Surrogate-model predictions for possibly hypothetical materials

ML-r2SCAN+U run on KV2O5 in Cmcm finished: mean phonon frequency = 371 cm-1
ML-r2SCAN+rVV10 run on trigonal BeSiSb2 in P3m1 finished: mean phonon frequency = 245 cm-1